Rough figures, taken from calculations and perturbed at random

1. monoclinic HfO2 (space group P21/c), N on O's site next to Sr on Hf's site: approximate HSE06 pair binding energy (N_O[-1] + Sr_Hf[-2] → (N_O–Sr_Hf)[-3], positive means attraction) -0.79 eV